Approximate values: calculated results with some random noise added.

The top of the highest hop in which the guest moves for the vanadium–vacancy pair moving on the Ta sublattice in WC-type tantalum nitride, according to approximate DFT-r2SCAN, is about 2.8 eV.
The entry for F on O's site next to a vacancy of Ti in tetragonal SrTiO3 (I4/mcm) (remark: sensitive to the host's soft mode; the perfect host can distort, which the reference lacks; F_O–v_Ti can rearrange into a lower defect) records the approximate DFT-HSE06 metastable transition level below conduction band (-1/-2) as about 1.5 eV.
The short answer is that the approximate DFT-r2SCAN free energy of segregation to grain boundaries for Os in the Ag matrix (T = 450 K) is about -0.17 eV.
With the approximate DFT-r2SCAN functional, the transition level above valence band (0/-1) for Si at the Hf position (Si<sub>Hf</sub>) in hafnium oxide (HfO<sub>2</sub>) (Pca2<sub>1</sub>) works out to about 4.09 eV.
The approximate DFT-r2SCAN functional places the segregation energy (from the interior of Si) for an interstitial H atom at the Si<sub>0.75</sub>Ge<sub>0.25</sub>-on-Si(001) interface (1.69×10¹⁴ per cm²) (remark: the alloy is an ordered stand-in) at about -0.02 eV.
Our approximate r2SCAN+rVV10 with HSE06 band edges estimate of the hole barrier for Sn(100) deposited on SrTiO<sub>3</sub>(100) (remark: this method failed a lab check: a barrier's change between two metals on one substrate) is about 2.72 eV.
According to approximate r2SCAN+rVV10, the work of separation for the HfSe<sub>2</sub>(0001)/MgF<sub>2</sub>(110) interface equals 0.5 J/m².
With the approximate DFT-HSE06 functional, the binding energy (positive if they attract) (between neutral defects) for Mg on Al's site next to Y on Al's site in α-Al2O3 (R-3c) works out to about 1.22 eV.
Question: For the interface of GaSb with In<sub>0.375</sub>Al<sub>0.4375</sub>Ga<sub>0.1875</sub>Sb grown on GaSb(001), what is the electron barrier from the first layer into the second in approximate HSE06 + spin-orbit coupling? Answer: 0.24 eV.
Next is an interstitial O atom at the Si<sub>0.75</sub>Ge<sub>0.25</sub>-on-Si(001) interface (1.69×10¹⁴ per cm²) (remark: the alloy is an ordered stand-in; a nearly equal site gives another shift), where approximate DFT-r2SCAN puts the energy relative to the main interface site (as an interstitial, in the interior of Si) at 0.0 eV.
